Source of all values: a machine-learned model estimating the named method's output, not calculations or measurements. Some random noise has been added.

The ML-predicted r2SCAN+rVV10 value of the work of separation (relaxed separated slabs minus the joined interface, per unit area, with the impurity on its preferred side) for a film of Ru (0001) on PbO (001) (litharge structure) with nitrogen at a dose of 3.2e14 cm^-2 at the interface (remark: this method failed a lab check: a work of adhesion's change between two substrates) is about 0.72 J m⁻².
The impurity-modified work of separation obtained with ML-predicted DFT-r2SCAN for the Al$_3$Sc (111)/TiSi$_2$ (111) (C54 structure) interface after the addition of chromium impurities at 3.0e14 cm⁻² (remark: not checked against measurements) is 2.35 J m⁻².
The ML-predicted DFT-r2SCAN result for the work of separation (relaxed separated slabs minus the joined interface, per unit area, with the impurity on its preferred side) of a film of TiN (001) on Mo$_2$C (111) (ζ-Fe2N structure) with 2.7 oxygen atoms per square nanometre at the interface (remark: not checked against measurements) is 1.5 J m⁻².
Applied to Y (0001) in contact with YF$_3$ (010) (β-YF3 structure) across an interface containing nitrogen at a dose of 1.2e15 cm^-2 (remark: not checked against measurements), ML-predicted DFT-r2SCAN gives the relaxed film-substrate work of separation as about 1.38 J m⁻².
The ML-predicted r2SCAN+rVV10 value of the relaxed separation energy per unit area for Pb (111) deposited over boron at a dose of 1.1e15 cm^-2 on La$_2$SiO$_5$ (100) (X1 oxyorthosilicate structure) (remark: this method failed a lab check: a work of adhesion's change between two substrates) is 1.0 J m⁻².
Within ML-predicted DFT-r2SCAN, the relaxed work of separation (impurity left on the energetically preferred surface) for the RuAl (110)-on-TaB (111) (CrB structure) interface carrying aluminum at a coverage of 0.88 ML (remark: not checked against measurements) comes to 3.6 J m⁻².
This section concerns the Bi (0001)/La$_2$O$_3$ (0001) (A-type sesquioxide structure) junction incorporating a sheet density of 1.3e15 fluorine atoms per cm² (remark: not checked against measurements), whose work of separation in ML-predicted DFT-r2SCAN is about 1.3 J m⁻².
Going by ML-predicted DFT-r2SCAN, the film-substrate work of separation (including relaxation, with the impurity remaining on the surface where it is more stable) for Bi (0001) deposited over 4.0e14 nitrogen atoms per square centimetre on TaN (10-10) (tungsten carbide structure) (remark: not checked against measurements) should be 0.02 J m⁻².
In the ML-predicted DFT-r2SCAN description of NiAl (110) in contact with VSi$_2$ (11-21) (C40 structure) across an interface containing nitrogen at an areal density of 11.4 nm^-2 (remark: not checked against measurements), the relaxed separation work (lower of the values for leaving the impurity on the film or on the substrate) is about 1.1 J m⁻².
